Estimated by a model fitted to DFT

Formula & Symmetry & System & Method & Complex binding energy (F$_{O}$ (q = +1) + Lu$_{Hf}$ (q = 0) ⇌ (F$_{O}$–Lu$_{Hf}$) (q = +1), isolated defects minus complex) [eV] \\
\hline
hafnium oxide (HfO$_2$) & Pca2$_1$ & Lu dopant on a Hf site adjacent to a F dopant on an O site (Lu$_{Hf}$–F$_{O}$) & surrogate HSE & 0.24 \\